Surrogate-model predictions for materials that may not exist.

NbPt2/Ge(110) by ML-r²SCAN with HSE06 band edges (remark: this method failed a lab check) -> electron barrier 0.6 eV
amorphous Si0.88Mg0.12Ox by ML-HSE06 hybrid DFT (remark: a learned potential made the glass) -> predicted gap with tail states 5.8 eV
C2/m TaTe2(20-1) on Pna21 ZnSiN2(010) by ML-r²SCAN+rVV10 (remark: this method failed a lab check) -> work of separation 0.4 J/m²
amorphous Ge4S67Te29 by ML-r²SCAN+rVV10 (remark: a learned potential made the glass) -> formation energy 0.1 eV/atom
Sc3RuMg3Ge2 in P-62m by ML-r2SCAN meta-GGA -> shear modulus 49 GPa
GeSe in P212121 by ML-HSE06 hybrid DFT -> static dielectric constant 19
Hf3Pb deposited on a-SiO2 by ML-r2SCAN meta-GGA (remark: a learned potential made the glass; this method failed a lab check) -> effective work function 4.0 eV
Sr5Zn2In in I4/mcm, (102) surface by ML-r2SCAN meta-GGA -> surface energy 0.5 J/m2
Rb2TiF6(21-1) surface in P-1 by ML-r2SCAN meta-GGA -> surface energy 0.2 J/m2
Sc4Zr5C8 in P-3m1, C and Sc on each other's sites, charge: 0 by ML-r2SCAN meta-GGA -> energy to exchange two nearby atoms 8.3 eV
Ni(111) on In2O3(11−20) (corundum structure) by ML-r²SCAN+rVV10 with HSE06 band edges -> electron barrier -0.4 eV
amorphous Al0.64Si0.29Y0.07O1.65 by an ML model of a learned potential -> density 2.9 g/cm³
amorphous SiO2/HfO2 with a mixed-oxide dipole layer (75% Sr, 25% Sc) by ML-r2SCAN meta-GGA (remark: a learned potential made the glass; this method failed a lab check; the HfO2 is largely crystalline) -> threshold shift -0.96 V
Pt6Sn2B in C2/m by ML-r2SCAN meta-GGA -> shear modulus 42 GPa
Rb4TlCd4In3Se12 in Cc, temperature: 300 by ML-r²SCAN+rVV10 -> mean lattice thermal conductivity with one isotope of each element at 300 K by the Boltzmann equation in r2SCAN 0.31 W/(m K)
MoGeIrO6 in P-31c by ML-r2SCAN meta-GGA -> plasma frequency 1.6 eV
amorphous Ge6Se68S26 by ML-r²SCAN with HSE06's shift (remark: a learned potential made the glass; this method failed a lab check) -> predicted Tauc gap 1.7 eV
film of tetragonal NbP(001) on tetragonal PbF4(001) by ML-r²SCAN+rVV10 with HSE06 band edges (remark: this method failed a lab check) -> electron barrier -0.1 eV
Ta2Ga2C(11-22) surface in P6_3/mmc by ML-r2SCAN meta-GGA -> work function 4.1 eV
Sc2(CN2)3 in C2/m, interstitial N by ML-HSE06 hybrid DFT (remark: further charges may be stable) -> transition level above valence band (0/-1) 1.8 eV
LiSbHfO5 in P1 by ML-r2SCAN meta-GGA -> formation energy -2.5 eV/atom
CsHgCl3 in Pm-3m by ML-HSE06 hybrid DFT -> predicted band gap 0.7 eV
ML HfS2 on a ZrTe2 electrode by ML-r²SCAN+rVV10 -> unrelaxed work of separation 0.2 J/m²
Ta2Co on SiGe(110) by ML-r²SCAN with HSE06 band edges (remark: this method failed a lab check) -> electron barrier 0.6 eV
Ti3Pt deposited on a-HfO2 by ML-r2SCAN meta-GGA (remark: a learned potential made the glass; this method failed a lab check) -> effective work function 3.6 eV
B27-TiB, B vacancy hopping, path: the easiest by ML-r²SCAN on a learned potential's paths -> migration barrier 1.8 eV
La2NiRhB2N2 in P-4m2 by ML-r2SCAN meta-GGA -> formation energy -1.2 eV/atom
Rb2LaYSe4 in P2/m, (001) surface by ML-r²SCAN+rVV10 -> surface energy 0.5 J/m2
LuSi/diamond(100) by ML-r²SCAN with HSE06 band edges (remark: this method failed a lab check) -> electron barrier 4.3 eV
NiPdSn2(110) surface in Pmc2_1 by an ML model of the study of adsorption in HSE06+D4 (starting from r²SCAN's structures) -> adsorption energy of CH3 by HSE06+D4 0.6 eV
PtGa2/InAs(100) by ML-r2SCAN meta-GGA -> interface energy 0.8 J/m²
Mg2AlGeTe5 in P-1, H on Te's site, in the growth that favours it most by ML-r²SCAN+rVV10 with HSE06 band edges (remark: further charges may be stable) -> formation energy with Fermi level in mid gap 1.7 eV